V3CrGe4 in #146, Ge_i migration, path: the easiest by ML-r2SCAN on a learned potential's paths => migration barrier 0.33 eV
magnesium fluoride in #225, F vacancy (V_F) diffusion, ion charge: -1, path: the easiest by ML-r2SCAN on a learned potential's paths => migration barrier 0.35 eV